Surrogate-model predictions (not simulated directly):

[ML-DFT (r2SCAN)] Ba4 O8 Sb1 Sc1 in Cmmm: mean electron effective mass = 0.62 m_e
[ML-r²SCAN+U] Rb2VBr4Cl2 in I4/mmm: mean electron effective mass = 2.57 m_e
[ML-r²SCAN+U] Na2MgMnF6 in P21/c: predicted band gap = 4.35 eV
[ML-DFT (PBEsol)] Ti16TeAu7 in P63/mmc: phonon-limited resistivity at 300 K = 129 μΩ cm
[ML-HSE06 with spin–orbit coupling] In0.125Al0.8125Ga0.0625Sb/Zn0.1875Cd0.8125S0.4375Te0.5625 on GaSb(110) (remark: this method failed a lab check): hole barrier from the first layer into the second = 0.91 eV
[ML-DFT (r2SCAN)] amorphous Te66Mg34 oxynitride with 32% N (remark: a learned potential made the glass): formation energy = -1.40 eV/atom
[ML-rev-vdW-DF2] F7 Sr2 Y1 in I4: formation energy = -3.87 eV/atom
[ML-hybrid DFT (HSE06)] CoH8C3N3O4 in P-1: predicted band gap = 4.35 eV
[ML-r²SCAN+rVV10, without spin-orbit coupling, over all directions] ordered Mg0.75Zn0.0625Cd0.1875S in P1: mean electron effective mass = 0.28 m_e
[ML-DFT (r2SCAN)] LiNb2O4N in R3m: shear modulus = 50 GPa
[ML-r²SCAN with HSE06 band edges] VZn3 on AlP(001) (remark: this method failed a lab check): electron barrier = 0.72 eV
[ML-r²SCAN+rVV10] orthorhombic BaI2(001)/orthorhombic antiperovskite Ca3AsN(110) (remark: this method failed a lab check): work of separation = 0.70 J/m²
[ML-r²SCAN+U+rVV10] Ag1 Ba4 La1 Mo1 O12 Ru1 in Pmmn: shear modulus = 45.1 GPa
[ML-r²SCAN+rVV10 with HSE06 band edges] single-layer PdSe2 contacted by TaS2 (remark: this method failed a lab check): electron barrier = 1.82 eV
[ML-r²SCAN+rVV10] orthorhombic La3TaO7(100)/orthorhombic BaCO3(001) (remark: this method failed a lab check): work of separation = 1.32 J/m²
[ML-r²SCAN+rVV10] hexagonal MoC(11-20)/monoclinic Bi2O3(010) (remark: this method failed a lab check): work of separation = 1.78 J/m²